Properties predicted by machine learning for known or invented materials (not simulated directly):

With ML-r²SCAN, we obtain for TaSrSbO₆ [P3̄1c, no. 163] a F_vib(100 K) of 65.1 meV/atom. With ML-r²SCAN, we obtain for erbium sulfide (Er₂S₃) [Pnma, no. 62] a F_vib(100 K) of 31.5 meV/atom. With ML-r²SCAN, we obtain for lanthanum tin nitride (La₃SnN₂) [Pmmn, no. 59] a F_vib(100 K) of 28.2 meV/atom. With ML-r²SCAN, we obtain for lanthanum copper silicide (LaCu₂Si₂) [I4/mmm, no. 139] a F_vib(100 K) of 32.5 meV/atom. With ML-r²SCAN, we obtain for IrAlS2 [I212121] a F_vib(100 K) of 48.3 meV/atom. Calculations on barium yttrium iron oxide (Ba₂YFe₃O₈) [P4/mmm, no. 123] with ML-r2SCAN+U yield a F_vib(100 K) of 53.8 meV/atom. Calculations on strontium lithium germanide (SrLi₂Ge₂) [I4/mmm, no. 139] with ML-r²SCAN yield a F_vib(100 K) of 32.2 meV/atom. Calculations on CuMoN₂H₁₂O₆ [P1̄, no. 2] with ML-r2SCAN+rVV10 yield a F_vib(100 K) of 200.4 meV/atom.